Properties predicted by machine learning for known or invented materials (not first-principles results):

amorphous (SiO$_2$)$_{0.793}$(La$_2$O$_3$)$_{0.149}$(MgO)$_{0.057}$ | ML-r2SCAN meta-GGA (remark: a learned potential made the glass) | predicted E$_g$ including tail states: 4.5 eV